Values estimated by a neural network.

[ML-r2SCAN] orthorhombic ScPTe(001) surface (Pnma, no. 62): mean in-plane tensile surface stress = 0.75 N/m
[ML-r2SCAN] cubic Sn2Zr(100) surface (Fd-3m, no. 227): mean in-plane tensile surface stress = 1.58 N/m